Q: What does ML-r²SCAN with HSE06 band edges give for Cr3Ge on AlGaSb2(001) (remark: this method failed a lab check)?
A: The electron barrier is 0.55 eV.

Task: estimate the ML-r²SCAN with HSE06 band edges result for Zr2Ga/CdSe(0001) (remark: this method failed a lab check).
Answer: electron barrier -0.56 eV

Task: estimate the ML-r²SCAN with HSE06 band edges result for YSb/AlGaAs2(110) (remark: this method failed a lab check).
Answer: electron barrier 0.99 eV

Task: estimate the ML-r²SCAN with HSE06 band edges result for NiP/O-terminated diamond(110) (remark: this method failed a lab check).
Answer: electron barrier 3.34 eV

Task: estimate the ML-r²SCAN with HSE06 band edges result for TaPt3/β-Ga2O3(010) (remark: this method failed a lab check).
Answer: electron barrier 0.54 eV

Task: estimate the ML-r²SCAN with HSE06 band edges result for LaRh3/diamond(100) (remark: this method failed a lab check).
Answer: electron barrier 4.17 eV

Task: estimate the ML-r²SCAN with HSE06 band edges result for Sc5Sn3 on 3C-SiC(001) (remark: this method failed a lab check).
Answer: electron barrier 0.28 eV

Task: estimate the ML-r²SCAN with HSE06 band edges result for ScAg4/AlN(000-1) (remark: this method failed a lab check).
Answer: electron barrier 2.24 eV